Neural-network predictions for materials that may not exist (not first-principles results).

Q: What does ML-r2SCAN+rVV10 with HSE06 band edges give for Pm-3m TbHg(100) on F-43m AlSb(100) (remark: this method failed a lab check; 4f levels left out)?
A: The electron barrier is 0.84 eV.

Task: estimate the ML-r2SCAN+rVV10 with HSE06 band edges result for a Pm3̄m Ti₃InN(111)/P6₃/mmc K₃Sb(101̄1) Schottky contact (remark: this method failed a lab check).
Answer: electron barrier -0.14 eV

Task: estimate the ML-r2SCAN+rVV10 with HSE06 band edges result for P21212 Pd7Se4(100) on Pn-3m SiC2N4(100) (remark: this method failed a lab check).
Answer: electron barrier 3.63 eV

Q: What does ML-r2SCAN+rVV10 with HSE06 band edges give for P4/nmm HfSiS(001) on Ama2 Sr2GeSe4(010), fit 2 (remark: this method failed a lab check)?
A: The electron barrier is 2.06 eV.

Task: estimate the ML-r2SCAN+rVV10 with HSE06 band edges result for Fm-3m Al(110) on R-3 MgPSe3(0001) (remark: this method failed a lab check).
Answer: electron barrier 1.15 eV

Q: What does ML-r2SCAN+rVV10 with HSE06 band edges give for a Fm3̄m DyH₂(111)/Fm3̄m K₂S(110) Schottky contact, coincidence cell 3 (remark: this method failed a lab check; 4f levels left out)?
A: The electron barrier is 0.28 eV.

Task: estimate the ML-r2SCAN+rVV10 with HSE06 band edges result for a Pm3̄m NiAl(110)/R3c BiAlO₃(112̄0) Schottky contact (remark: this method failed a lab check).
Answer: electron barrier 0.78 eV

Task: estimate the ML-r2SCAN+rVV10 with HSE06 band edges result for R-3m MoB2(10-14) on Fm-3m CdF2(111) (remark: this method failed a lab check).
Answer: electron barrier 0.39 eV

Task: estimate the ML-r2SCAN+rVV10 with HSE06 band edges result for a P6/mmm YSi₂(101̄0)/R3̄ CaMgC₂O₆(213̄4) Schottky contact (remark: this method failed a lab check).
Answer: electron barrier 2.84 eV

Q: What does ML-r2SCAN+rVV10 with HSE06 band edges give for a Pnma NiGe(101)/Ia3̄ Gd₂O₃(110) Schottky contact (remark: this method failed a lab check; 4f levels left out)?
A: The electron barrier is 2.08 eV.

Task: estimate the ML-r2SCAN+rVV10 with HSE06 band edges result for an I4/mmm In(110)/Pbcn CaB₂O₄(001) Schottky contact (remark: this method failed a lab check).
Answer: electron barrier 3.02 eV

Q: What does ML-r2SCAN+rVV10 with HSE06 band edges give for a P4₂/mnm TaO₂(100)/I4₁/amd HfSiO₄(110) Schottky contact (remark: this method failed a lab check)?
A: The electron barrier is 2.26 eV.

Task: estimate the ML-r2SCAN+rVV10 with HSE06 band edges result for a P6̄m2 MoC(101̄1)/F4̄3m GaP(110) Schottky contact (remark: this method failed a lab check).
Answer: electron barrier 1.23 eV

Q: What does ML-r2SCAN+rVV10 with HSE06 band edges give for Im-3m V(100) on P-421m BaSe3(001) (remark: this method failed a lab check)?
A: The electron barrier is 0.53 eV.

Q: What does ML-r2SCAN+rVV10 with HSE06 band edges give for I41/amd WB(001) on F-43m InSb(100) (remark: this method failed a lab check)?
A: The electron barrier is -0.10 eV.

Q: What does ML-r2SCAN+rVV10 with HSE06 band edges give for Pnma PtGe(101) on P63/mmc WS2(0001) (remark: this method failed a lab check)?
A: The electron barrier is 0.71 eV.

Q: What does ML-r2SCAN+rVV10 with HSE06 band edges give for Pmmn CuTe(001) on C2/c ZrMo2O8(20-1) (remark: this method failed a lab check)?
A: The electron barrier is 0.42 eV.

Q: What does ML-r2SCAN+rVV10 with HSE06 band edges give for P6/mmm SrAg5(0001) on R3m InGaZnO4(11-20) (remark: this method failed a lab check)?
A: The electron barrier is 0.16 eV.

Q: What does ML-r2SCAN+rVV10 with HSE06 band edges give for a R3̄m LiPb(112̄0)/Fm3̄m ZrO₂(111) Schottky contact (remark: this method failed a lab check)?
A: The electron barrier is 0.66 eV.

Q: What does ML-r2SCAN+rVV10 with HSE06 band edges give for P21/m MoTe2(001) on Pnma LaInO3(100) (remark: this method failed a lab check)?
A: The electron barrier is 2.39 eV.

Task: estimate the ML-r2SCAN+rVV10 with HSE06 band edges result for an Im3̄m Nb(111)/P4₂/ncm AuI(001) Schottky contact (remark: this method failed a lab check).
Answer: electron barrier 1.60 eV

Q: What does ML-r2SCAN+rVV10 with HSE06 band edges give for a P6₃/mcm Sc₅Ge₃(101̄0)/I4/mmm Sr₃Ti₂O₇(001) Schottky contact (remark: this method failed a lab check)?
A: The electron barrier is -0.02 eV.

Task: estimate the ML-r2SCAN+rVV10 with HSE06 band edges result for P21/m MoTe2(001) on Pnna SnWO4(100), fit 2 (remark: this method failed a lab check).
Answer: electron barrier 0.39 eV

Task: estimate the ML-r2SCAN+rVV10 with HSE06 band edges result for Pm-3m ScPd3(110) on Pnma YScO3(001) (remark: this method failed a lab check).
Answer: electron barrier 3.17 eV